- monoclinic TlAl5Te9 (space group No. 8): ML-r2SCAN shear modulus G 13.1 GPa
- BaSr9In4Ga2B2 (space group P4/mmm): ML-r2SCAN+rVV10 shear modulus G 20.1 GPa